Estimates, from a fitted model

Table. ML-estimated Debye characteristic temperature [K].
ZrAl$_{2}$Si$_{2}$ | 474
TmCuB$_{4}$ | 630
LiIr$_{2}$Ge | 334
Nb$_{2}$ScTe | 279
NiHg$_{2}$ | 178
LuGa2Ni5 (I4/mmm) | 339
TePtS (P-3m1) | 219
Mo$_{3.7}$Si$_{3}$Re$_{1.3}$ | 412